# Predictions of a model fitted to DFT (not first-principles results)

According to ML-DFT-r2SCAN, CaRu6SbAs3 (space group P-6m2) has a plasma frequency of 3.0 eV.
According to ML-DFT-r2SCAN, Zn2SnSiSb4 (space group I-4) (at T = 300 K) has an isotopically pure lattice thermal conductivity of 14 W/(m K).
According to ML-r2SCAN with HSE06's shift, amorphous Ni78La22 oxide (remark: a learned potential made the glass; this method failed a lab check) has an estimated Tauc gap of 3.9 eV.
At the ML-DFT-r2SCAN level, Hf2MgZr3Ni3Pt3 (space group F-43m) shows a plasma frequency of 2.9 eV.